These calculated values have been blurred a little, so none is exact

## low quartz (SiO₂), complex of boron incorporated on the silicon sublattice and boron incorporated on the silicon sublattice
approximate DFT-HSE06 results
(-/2-) level's depth below the conduction band minimum: 3.78 eV

## monoclinic ZrO₂, complex of fluorine in an interstitial position and niobium incorporated on the zirconium sublattice
approximate DFT-HSE06 results
remark: Nb_Zr–F_i(+2) can rearrange into a lower defect; Nb_Zr–F_i(+2) is lower with its parts further apart; Nb_Zr–F_i can rearrange into a lower defect; the host may rearrange around Nb_Zr–F_i(+2)
(2+/+) level's depth below the conduction band minimum: 5.01 eV

## InGaZnO4 in P2/m, Al on Ga's site next to Li on Zn's site, an ordered alloy
approximate DFT-HSE06 results
(0/-) level's depth below the conduction band minimum: 2.24 eV

## 4H-SiC, complex of titanium incorporated on the silicon sublattice and fluorine incorporated on the carbon sublattice
approximate DFT-HSE06 results
(3+/+) level's depth below the conduction band minimum: 2.17 eV